Surrogate-model predictions

According to ML-r2SCAN+rVV10, a film of zinc fluoride (110) (P4_2/mnm) on germanium dioxide (10-10) (P3_121) has a work of separation of 1.59 J m-2.

At the ML-r2SCAN+rVV10 level, a film of TiRu(110) (Pm-3m) on SrN6(001) (Fddd) (remark: this method failed a lab check: work of separation) shows a work of separation of 1.9 J m-2.